Machine-learning estimates, not calculations

Q: What does estimated r2SCAN give for Cd_B bound to a nearest-neighbour B vacancy carrying total charge -4 in BN (space group F-43m) (zinc-blende)?
A: The migration enthalpy is 3.37 eV.

Task: estimate the ML-predicted HSE06 result for the +1 state of interstitial Cl atoms in MgO (space group Fm-3m) (rock-salt).
Answer: kinetic barrier to long-range diffusion 1.53 eV

Q: What does ML-estimated r2SCAN give for the N interstitial [+1] in Sc2O3 (bixbyite)?
A: The migration barrier is 1.78 eV.

Q: What does ML-r2SCAN give for vacancy-mediated cadmium diffusion in SiC (space group P63mc) (4H, on C's site, paired with a vacancy of C, charge -2)?
A: The migration barrier is 4.46 eV.

Task: estimate the ML-predicted r2SCAN result for interstitial Ge atoms in the 0 charge state in CdTe (space group F-43m) (zinc-blende).
Answer: migration enthalpy 0.53 eV

Task: estimate the estimated r2SCAN result for vacancy-mediated P_Ti (V_Ti partner) in charge state -3 in TiO2 (rutile).
Answer: activation energy for migration 2.5 eV

Q: What does surrogate HSE06 give for the Cl_N-V_N pair in charge state +3 in AlN (wurtzite)?
A: The diffusion barrier is 4.6 eV.

Task: estimate the estimated r2SCAN result for substitutional B on the Al sublattice diffusing with a Al vacancy in Al (space group Fm-3m) (fcc).
Answer: hopping barrier for long-range diffusion 1.22 eV

Task: estimate the ML-HSE06 result for Pt migration by the interstitial mechanism in ZnS (space group F-43m) (zinc-blende, charge +1).
Answer: long-range migration barrier 0.49 eV

Task: estimate the surrogate HSE06 result for the Zr interstitial in charge state +4 in hexagonal La2O3.
Answer: energy barrier for diffusion (excluding formation) 1.75 eV

Q: What does ML-estimated HSE06 give for vacancy-assisted B on Y sites (with V_Y) with charge -3 in YOF (rhombohedral)?
A: The migration barrier is 2.32 eV.

Q: What does ML-estimated r2SCAN give for the +3 state of the interstitial Lu atom in SrTiO3 (space group I4/mcm) (tetragonal)?
A: The energy barrier for diffusion (excluding formation) is 2.02 eV.

Q: What does ML-predicted r2SCAN give for the -2 state of C interstitial in Y3Al5O12 (space group Ia-3d) (garnet)?
A: The migration energy is 1.3 eV.

Q: What does ML-r2SCAN give for interstitially diffusing B, q = -1 in HfO2 (monoclinic)?
A: The diffusion barrier is 1.74 eV.

Task: estimate the estimated HSE06 result for the +2 state of vacancy-mediated C_N (V_N partner) in Si2N2O (orthorhombic).
Answer: energy barrier for diffusion (excluding formation) 4.07 eV

Q: What does ML-estimated r2SCAN give for the +4 state of Ge on interstitial sites in In2O3 (bixbyite)?
A: The long-range migration barrier is 1.5 eV.